gold (111)/bismuth oxide (−101)
functional: ML-r2SCAN+rVV10 with HSE06 band edges
electron barrier height: 2.07 eV